Approximate values from a learned model for known or invented materials (not calculations).

When TlBiMg2O6 (R3) is calculated with ML-DFT-r2SCAN, the density-of-states mass of conduction electrons is 0.27 m₀. We ran ML-r2SCAN+U on CuFeRhO4 (P4_2/mcm) and found that its vib. free energy (600 K) is -45 meV/atom. We ran ML-DFT-r2SCAN on LaTi2Nb (P4/mmm) and found that its lowest plasma frequency ωp is 3.00 eV. When Er2Ru7Zr3 (P6/mmm) is calculated with ML-DFT-r2SCAN (remark: 4f moments left out), the d(log moment)/d(log volume) is 6.20. We ran ML-r2SCAN+rVV10 on AgCaAsBr6 (P312) and found that its in-plane (ab) electron effective mass is 0.86 m₀. We ran ML-DFT-HSE06 on Si on the N site in Li8N2Te (I4_1md) (remark: further charges may be stable) and found that its E_CBM - E(0/-) is 1.34 eV. When hexagonal zinc oxide (11-20) grown on cubic gallium phosphide (110) is calculated with ML-r2SCAN+rVV10, the interfacial dipole shift is -0.33 eV. When BaCaSiO4 (P21/m) is calculated with ML-DFT-r2SCAN, the average phonon frequency ⟨ω⟩ is 379 cm-1.